Machine-learning estimates for known or invented materials

Q: What does ML-HSE06 give for a Si vacancy (V_{Si}) in TiSi₃₁ [I-43m, #217] (remark: further charges may be stable)?
A: The transition level above valence band (0/-1) is 0.58 eV.

Task: estimate the ML model of the study of adsorption in HSE06 (starting from r2SCAN's structures) result for the (110) face of CaAl₂ZrO₆ [C2/c, #15].
Answer: adsorption energy of F by HSE06 0.78 eV